Approximate values from a learned model for materials that may not exist (not first-principles results).

We ran ML-r2SCAN on Mo$_{13}$Nb$_3$ (space group Pm$\bar{3}$m) and found that its mean sound velocity v$_m$ is 3.80 km s⁻¹. We ran ML-r2SCAN on CaGdAgF6 (space group P-6) and found that its square of the maximum thickness-mode electromechanical coupling factor is 0.58 %.